# Predictions of a model fitted to DFT for real and hypothetical materials

[ML-r2SCAN+rVV10] CoPt(001) deposited on TiN(100) (remark: this method failed a lab check): W_sep = 2.54 J m⁻²
[ML-r²SCAN] SrCaZnAsP (Cmc21): static k value = 16.4
[ML-r2SCAN+rVV10] Ta2B(001) deposited on Nb3Si(100) (remark: this method failed a lab check): W_sep = 4.79 J m⁻²
[ML-r²SCAN] interface between crystalline V3Mo and amorphous HfSiO4, with 7 interfacial O atoms per nm² (remark: a learned potential made the glass): unrelaxed interfacial separation energy per unit area = 1.61 J m⁻²
[ML-r²SCAN] interface between largely disordered CrZr and amorphous HfO2 (remark: a learned potential made the glass; this method failed a lab check): effective metal work function = 3.55 eV
[ML-r2SCAN+rVV10] Fr6Sr3Mn3SnS10 (Pc): electron effective mass = 2.9 m_e
[ML-r²SCAN] (023) Zr2FePt3Zn3 surface (Cmcm, no. 63): surface energy γ = 1.66 J m⁻²
[ML-r2SCAN with HSE06 band edges] ZnSnP14 (Pnma, no. 62), C_P (remark: further charges may be stable): (0/-1) acceptor level above the valence band = 0.52 eV
[an ML model of the study of a defect (r2SCAN, against HSE06's band edges, with one trapped carrier's self-interaction removed)] TiV2O7 (Pa-3, no. 205), Zr_V (remark: further charges may be stable): defect formation energy at mid-gap under the most favorable growth conditions = 2.27 eV
[ML-r²SCAN] non-crystalline Si0.43Al0.42Y0.15O1.493N0.148 (remark: a learned potential made the glass): formation energy E_f = -2.94 eV/atom
[ML-r²SCAN] NbNiCuZn (F-43m), (110) surface: work function Φ = 4.46 eV
[ML-r2SCAN+rVV10] (111) Rb2GdYO4 surface (P2/m, no. 10): E_vac − E_VBM = 3.58 eV
[ML-r²SCAN] interface between crystalline CuAlN2 and amorphous ZrO2, with 4.5 interfacial O atoms per nm² (remark: a learned potential made the glass): unrelaxed interfacial separation energy per unit area = 3.82 J m⁻²
[ML-r2SCAN+rVV10 with HSE06 band edges] TlBiSe2 (R-3m, no. 166), I_Se (remark: further charges may be stable): (+1/0) donor level above the valence band = 0.60 eV
[ML-r²SCAN] interface between Ta3Tc and amorphous HfO2 (remark: a learned potential made the glass; this method failed a lab check): effective metal work function = 3.78 eV
[ML-r²SCAN] YMgRhIr (F-43m, no. 216): bulk modulus K = 135 GPa
[ML-r²SCAN] S impurity in W at T = 450 K: grain boundary segregation free energy = -2.94 eV
[ML-r²SCAN] CsRb(IO3)2 (Pm, no. 6): electron effective mass = 0.82 m_e
[ML-r2SCAN+rVV10] SrS(100) deposited on cubic ZnS(110) (remark: this method failed a lab check): W_sep = 0.40 J m⁻²
[ML-r²SCAN] VMo5Cr4 (P4/mmm) (remark: without LO-TO splitting): maximum zone-center phonon frequency (no LO-TO splitting) = 327 cm⁻¹
[ML-r²SCAN] Rh (P63/mmc, no. 194), dilute Ni solute: enthalpy of dissolution of the solute from its elemental form = 0.16 eV
[ML-r²SCAN] SmCrMnSi2 (P4/nmm), (102) surface: work function Φ = 3.83 eV
[ML-HSE06] Th3TiO8 (I-42m, no. 121), Nb_Th (remark: further charges may be stable): (0/-1) acceptor level above the valence band = 4.43 eV
[ML-r2SCAN+rVV10 with HSE06 band edges] monolayer GeS on Sb(01-12) (remark: this method failed a lab check): Φ_Bn = 1.14 eV